Estimates for ideal, clean interfaces

Q: What does ML-predicted r2SCAN+rVV10 give for Pt6Si5(001)/Ti2GaC(10-10)?
A: The work of separation (WoS) is 2.33 J m-2.

Q: What does ML-predicted r2SCAN+rVV10 give for Au(111)/NdGa2(10-12)?
A: The work of separation (WoS) is 2.43 J m-2.